Neural-network predictions (not calculations).

Q: What does ML-r2SCAN give for a neutral N monovacancy (V_N) in CaFeBN [P4/nmm, #129] (N-rich)?
A: The defect formation enthalpy ΔH_f is 3.12 eV.

Task: estimate the ML-PBEsol result for a neutral Cu monovacancy (V_Cu) in Sc8Ag4Cu3Sn [Pm-3m, #221] (Cu-rich).
Answer: defect formation enthalpy ΔH_f 1.12 eV

Task: estimate the ML-r2SCAN result for a neutral Si monovacancy (V_Si) in Fe14AlSi [P4/mmm, #123] (Si-rich).
Answer: defect formation enthalpy ΔH_f 2.77 eV

Task: estimate the ML-r²SCAN+rVV10 result for a neutral O monovacancy (V_O) in LiAl3ON3H [C2/m, #12] (O-rich).
Answer: defect formation enthalpy ΔH_f 6.65 eV

Q: What does ML-r2SCAN give for a neutral O monovacancy (V_O) in K3Ta4O12 [Im-3, #204] (O-rich)?
A: The defect formation enthalpy ΔH_f is 0.11 eV.

Task: estimate the ML-r2SCAN result for a neutral La vacancy in La7IrPt4 [Cm] (La-rich).
Answer: defect formation enthalpy ΔH_f 2.16 eV

Q: What does ML-r2SCAN give for a neutral Cu monovacancy (V_Cu) in AgCuFe2O4 [P-6m2, #187] (Cu-rich)?
A: The defect formation enthalpy ΔH_f is 0.83 eV.

Q: What does ML-r²SCAN+rVV10 give for a neutral Te vacancy in YOTeAs2 [P4/nmm] (Te-rich)?
A: The defect formation enthalpy ΔH_f is 1.06 eV.

Task: estimate the ML-r2SCAN result for a neutral Ti vacancy in Ti3Cu4Ge [Pmmm] (Ti-rich).
Answer: defect formation enthalpy ΔH_f 1.57 eV

Q: What does ML-r2SCAN give for a neutral Mg vacancy in Mg2InN [Cmcm] (Mg-rich)?
A: The defect formation enthalpy ΔH_f is 2.20 eV.

Task: estimate the ML-r2SCAN result for a neutral Pd vacancy in Ti2Pd9Bi [P4/mmm] (Pd-rich).
Answer: defect formation enthalpy ΔH_f 1.12 eV

Q: What does ML-r²SCAN+rVV10 give for a neutral I vacancy in La6PdI8 [R-3] (I-rich)?
A: The defect formation enthalpy ΔH_f is 3.32 eV.

Q: What does ML-r²SCAN+rVV10 give for a neutral Cu monovacancy (V_Cu) in BaRhCu [Imma, #74] (Cu-rich)?
A: The defect formation enthalpy ΔH_f is 0.59 eV.

Task: estimate the ML-r2SCAN result for a neutral Pt monovacancy (V_Pt) in PtMgSi [P4/nmm, #129] (Pt-rich).
Answer: defect formation enthalpy ΔH_f 2.35 eV

Q: What does ML-r2SCAN give for a neutral Ag vacancy in Ag2BiSbS4 [Imma] (Ag-rich)?
A: The defect formation enthalpy ΔH_f is 0.08 eV.

Q: What does ML-r2SCAN give for a neutral Sn monovacancy (V_Sn) in full-Heusler Ru2ZrSn (Sn-rich)?
A: The defect formation enthalpy ΔH_f is 3.78 eV.